Rough figures, taken from calculations and perturbed at random.

If approximate r2SCAN is used for C_{B}-Al_{B} in h-BN (P6₃/mmc), the resulting binding energy (positive if they attract) (Al_B(0) + C_B(0) → Al_B–C_B(0)) is about 0.4 eV.
Note on Zr_{Hf}-Nb_{Hf} in monoclinic HfO₂ (P2₁/c): binding energy (positive if they attract) (Nb_Hf(0) + Zr_Hf(0) → Nb_Hf–Zr_Hf(0)) with approximate r2SCAN is -0.22 eV.
For a system consisting of BN on WSi2N4 (remark: this method failed a lab check: barrier for holes), the approximate r²SCAN+rVV10 with HSE06 band edges hole barrier from the lower sheet into the upper is 0.58 eV.
Note that the approximate r2SCAN upper bound on the migration barrier (in all three dimensions) for migration of the Ca_{Al}–v_{Al} pair in Al₂O₃ (C2/m, θ-phase, q = -4) (remark: r2SCAN's barrier changed by +0.33 eV from the smaller supercell to the larger, so it may not be converged in the cell's size) is about 3.3 eV.
With approximate r2SCAN, the lowest energy found relative to the nearest pair (charge 0, 3.43 Å apart) for Zn_{Al}-F_{O} in α-Al₂O₃ (R-3c) is about 0.56 eV.
Here the segregation energy (from the interior of Si0.25Ge0.75) for Cl as an interstitial at the interface of Ge on Si0.25Ge0.75(001) (0.79×10¹⁴ per cm²) (remark: another sort of site lies lower; the alloy is an ordered stand-in) is given by approximate r2SCAN as 0.08 eV.
Next is In_{Ga}-Cd_{Ga} in GaN, where approximate HSE06 puts the transition level below conduction band (0/-1) at 2.50 eV.
The solute-vacancy binding energy (positive if they attract) that approximate r2SCAN assigns to migration of the W_{Nb}–v_{Nb} pair in Nb is 0.1 eV.
In approximate r²SCAN+rVV10 with HSE06 band edges, the hole barrier associated with a cubic LaCd (100)/cubic Cu₃TaS₄ (100) stack (remark: this method failed a lab check: a barrier's change between two metals on one substrate) is 2.16 eV.
The migration barrier (in all three dimensions) that approximate HSE06 assigns to Mg migration by the interstitial mechanism in ZnSe (F-43m, zinc-blende, charge +2) is about 1.2 eV.
For reference, the approximate r2SCAN unrelaxed work of separation for the amorphous ZrO₂/largely disordered BeMo interface, with 2 O/nm² at the interface (remark: a learned potential made the glass) is about 3.01 J/m².
In the case of Te in place of Ge or Si at the interface of Si0.5Ge0.5 on Si(111) (1.95×10¹⁴ per cm²) (remark: the alloy is an ordered stand-in), the segregation energy (from the interior of Si0.5Ge0.5) from approximate HSE06 is about -0.1 eV.
The predicted electron barrier from the first layer into the second for Hg0.5625Zn0.4375S/ZnS0.4375Se0.5625 on GaAs(110), using approximate HSE06 with spin–orbit coupling, is 1.27 eV.
For reference, the approximate r²SCAN with HSE06 band edges hole barrier for a film of Mo on ZnO (0001) (remark: this method failed its lab check) is about 2.50 eV.
Method: approximate r²SCAN+rVV10; property: unrelaxed work of separation; structure: monolayer ZrSe3 on Pt(111) (remark: the sheet didn't stay whole); value: about 1.73 J/m².
In the case of t-ZrO₂ (100) deposited on cubic InSb (110), the conduction offset (film less substrate) from approximate r²SCAN+rVV10 with HSE06 band edges is 1.8 eV.
The approximate PBE0 result for the transition level above valence band (+2/+1) of Ti_{Hf}-La_{Hf} in zircon-type HfSiO₄ is about 0.39 eV.
